C16H18N4O4 (#2); ML-r2SCAN+rVV10; V/N 8.72 Å3/atom